Crystal, Symmetry, Case, Method, Remark, Result
Ca3Mg2Si3Ge2O15, I4/mmm, (114) surface plane, ML-DFT (r2SCAN), -, VBM depth below vacuum 6.1 eV
C10H10Ba2N4O10, P1, -, ML-r2SCAN+rVV10, -, estimated band-gap energy 4.1 eV
amorphous Mg53Zr33Ti14 oxide, -, -, ML-r2SCAN+rVV10, a learned potential made the glass, density 4.2 g/cm^3
LiCaAs, P-6m2, -, ML-DD-RSH-CAM with spin-orbit coupling, -, estimated band-gap energy 1.4 eV
SmInS3, R3c, (0001) surface plane, ML-r2SCAN+rVV10, -, E_surf 0.6 J/m2
LaFeGe2O7, P2_1/c, -, ML-r2SCAN+U, without LO-TO splitting, maximum zone-center phonon frequency (no LO-TO splitting) 867 1/cm
"non-crystalline ZnO–SnO2–In2O3–GeO2 (69.4 mol% ZnO, 18.7 mol% SnO2, 3.6 mol% In2O3, 8.3 mol% GeO2)", -, -, ML-r2SCAN+rVV10, a learned potential made the glass, Young's modulus (Y) 101 GPa
Pm-3m ScRh3(110) on R-3c Cr2O3(10-11), -, -, ML-r2SCAN+rVV10 with HSE06 band edges, this method failed a lab check, Schottky barrier Φ_n 1.9 eV
hexagonal carbon(0001) deposited on gallium arsenide (110), -, -, ML-r2SCAN+rVV10, this method failed a lab check, work of separation W_sep 0.2 J/m2
Na2PS3, Cc, "point defect P_Na, in the growth that favours it most", ML-r2SCAN with HSE06 band edges, further charges may be stable, formation energy (E_F = E_g/2) 1.8 eV
monolayer GeS on Ru(10-11), -, -, ML-r2SCAN+rVV10, -, W_ad (unrelaxed) 3.5 J/m2
NdHo7Ti8Si8, Pmma, (100) surface plane, ML-DFT (r2SCAN), -, WF 3.5 eV
"non-crystalline La2O3–HfO2–Nb2O5–Ta2O5 (50 mol% La2O3, 33.3 mol% HfO2, 9.2 mol% Nb2O5, 7.5 mol% Ta2O5)", -, -, ML-r2SCAN with HSE06's shift, a learned potential made the glass; this method failed a lab check, estimated E_Tauc 4.8 eV
ZrMo6S8, P1, (11-1) surface plane, ML-RPBE, -, E_ad of C using RPBE 3.2 eV
Cu3Sn3O6N2, R-3m, (01-12) surface plane, ML-DFT (r2SCAN), -, E_surf 1.0 J/m2
Pnma Sb2S3(100) on P63/mmc LiNbO2(0001), -, -, ML-r2SCAN+rVV10 with HSE06 band edges, -, E_v(film) - E_v(substrate) -1.7 eV
non-crystalline Si33As18Te38Se11 (at.%), -, -, an ML model of a learned potential, -, density 4.1 g/cm^3
TiNb2Ga3, Cmmm, -, ML-DFT (r2SCAN), -, formation enthalpy -0.4 eV atom⁻¹
AuY3N4, P-43m, Si on N's site, ML-hybrid DFT (HSE06), further charges may be stable, E(0/+) - E_VBM 1.1 eV
interface between RhSb and indium phosphide (100), -, -, ML-DFT (r2SCAN), -, interfacial energy 0.7 J/m2
Al3AcO6, R-3, -, ML-DFT (r2SCAN), -, "isotope-pure κ_ph at T = 300 K, averaged over directions (BTE, r2SCAN) 5 W/mK"
"non-crystalline Al2O3–SiO2–TiO2 (50.4 mol% Al2O3, 33.1 mol% SiO2, 16.5 mol% TiO2)", -, -, ML-r2SCAN+rVV10, a learned potential made the glass, density 3.0 g/cm^3
LaSiAs3, Pbca, -, ML-DFT (r2SCAN), -, incompressibility 64 GPa
In5Te, Cmmm, (010) surface plane, ML-DFT (r2SCAN), -, E_surf 0.3 J/m2
Zr2TiO6, P2_1/c, -, ML-r2SCAN+U, -, incompressibility 169 GPa
R-3m Ba2PCl(0001) on P-3m1 MgI2(0001), -, -, ML-r2SCAN+rVV10 with HSE06 band edges, -, E_v(film) - E_v(substrate) 2.6 eV
bismuth(0001)/diniobium carbide (01−12), -, -, ML-r2SCAN+rVV10, this method failed a lab check, work of separation W_sep 2.1 J/m2
"interface of β-Al0.25In0.25Ga1.5O3 with β-Ga0.5Al1.5O3, strained to β-Al1.25Ga0.75O3 (−201)", -, -, an ML model of a dielectric-dependent hybrid with spin–orbit coupling, this method failed a lab check, E_v(first layer) - E_v(second layer) 0.6 eV
"a-SiO2/(Y,Eu)O_x/a-HfO2 (Y:Eu = 75:25 in the interlayer)", -, -, ML-DFT (r2SCAN), a learned potential made the glass; this method failed a lab check; the HfO2 is largely crystalline, shift in threshold voltage -0.41 V
InW3Te3, P4/mbm, -, ML-DFT (r2SCAN), -, shear modulus of elasticity 20 GPa
single-layer α-In2Se3 (tetrahedral indium down) in contact with aluminum(111), -, -, ML-r2SCAN+rVV10, -, W_ad (unrelaxed) 0.3 J/m2
PrAg4Al8, I4/mmm, "aluminum–silver anti-site defect pair, charge: 0", ML-DFT (r2SCAN), -, swap energy ΔE_swap for two nearby atoms 0.2 eV